Formula; Symmetry; Case; Functional; Remark; Result
Nd2Mn3Sb4S12; P-1; -; ML-hybrid DFT (HSE06); 4f levels left out; estimated E_g 1.82 eV
ZrSn3O8; Immm; interstitial Sn, in the growth that favours it most; ML-r2SCAN with HSE06 band edges; further charges may be stable; ΔH_f (E_F = E_VBM + E_g/2) 0.74 eV
CoP2O6; P-31m; (10-11) surface, from the bulk band edges; ML-hybrid DFT (HSE06); -; valence band maximum below the vacuum level 9.14 eV
Sr2CaAl3P2O13; Pc; at 300 K; ML-DFT (r2SCAN); -; lattice thermal conductivity κ_l in the absence of isotopic disorder 1.68 W/(m K)
Ti6MnFe5; Cmmm; -; ML-DFT (r2SCAN); -; Drude plasma frequency 4.04 eV
OsIn2Al; P42/mnm; -; ML-r2SCAN+rVV10; -; bulk modulus K 114 GPa
Y2Ti2O5S2; I4/mmm; -; ML-DFT (r2SCAN); -; electron effective mass 0.88 mₑ
Na2Bi4Te7; R-3m; -; ML-r2SCAN+D4; -; bulk modulus K 27.4 GPa